These calculated values have been blurred a little, so none is exact

HfZrO4 (space group Pc), C on O's site next to Y on Zr's site, an ordered alloy
functional: approximate HSE06
remark: C_O–Y_Zr(+5) has rearranged away from the named sites; C_O–Y_Zr(+5) may not be converged; the host may rearrange around C_O–Y_Zr(+3)
ε(+5/+3) above the valence band maximum: 2.06 eV

CuAu-I ordered InGaAs2, Zn_Ga-V_In pair, an ordered alloy
functional: approximate HSE06
remark: Zn_Ga–v_In(0) can rearrange into a lower defect; the host may rearrange around Zn_Ga–v_In(0); v_In can rearrange into a lower defect
neutral complex dissociation energy: 0.6 eV

SiGe (space group F-43m), B interstitial, q = +1, ordered zinc-blende
functional: approximate r2SCAN
migration barrier (in all three dimensions): 0.6 eV

wurtzite AlN (space group P63mc), complex of Be replacing an Al atom and a Be_Al substitution
functional: approximate HSE06
remark: the host may rearrange around Be_Al–Be_Al(+1)
pair binding energy at total charge +1: 1.09 eV

beta-Ga2O3 (space group C2/m), S_O-Li_i complex
functional: approximate HSE06
binding energy (positive if they attract) (S_O(+2) + Li_i(+1) → S_O–Li_i(+3)): -0.28 eV

ferroelectric orthorhombic HfO2, carbon substituting for oxygen next to tantalum replacing a hafnium atom
functional: approximate HSE06
remark: some electrons of C_O–Ta_Hf(-5) may be the host's own; C_O–Ta_Hf(-5) may not be converged; some electrons of C_O–Ta_Hf(-7) may be the host's own; C_O–Ta_Hf(-7) may not be converged
transition level above valence band (-5/-7): 6.09 eV

silicon, Sb in place of one Si atom next to a Sn_Si substitution
functional: approximate HSE06
binding energy at E_F = the valence band's top: -0.07 eV

ZnS (space group F-43m), +1 state of Ga on interstitial sites, zinc-blende
functional: approximate r2SCAN
activation energy for migration (in all three dimensions): 0.02 eV

YF3, diffusing Si interstitials [0], orthorhombic
functional: approximate r2SCAN
migration barrier (along [0 1 0]): 0.46 eV

fcc Ir, Ge_Ir + V_Ir complex
functional: approximate r2SCAN
kinetic barrier to long-range diffusion (in all three dimensions): 1.96 eV

monoclinic ZrO2, 1NN complex of Si at a site normally held by Zr with substitutional Ta on the Zr site
functional: approximate HSE06
remark: some electrons of Si_Zr–Ta_Zr(-2) may be the host's own
thermodynamic charge transition level (-1/-2) from the valence band: 4.3 eV

zircon, ZrSiO4, substitutional F on the O site next to substitutional La on the Zr site
functional: approximate HSE06
binding energy associated with F_O(+1) + La_Zr(0) → F_O–La_Zr(+1): 0.17 eV

fluorite CaF2, N(i) with charge -1, unpaired electrons: 2
functional: approximate HSE06
migration barrier (in all three dimensions): 0.98 eV

Sc2O3, mobile interstitial Fe in charge state +3, bixbyite, unpaired electrons: 5
functional: approximate r2SCAN
migration barrier (in all three dimensions): 1.18 eV

alpha-Al2O3, C at an O site next to N in place of one O atom
functional: approximate HSE06
neutral binding energy: 2.45 eV

4H-SiC (space group P63mc), first-neighbour pair formed by one Al atom in place of a host Si atom and Sc on the Si sublattice
functional: approximate HSE06
pair binding energy for a Fermi level at the conduction band's bottom: -0.83 eV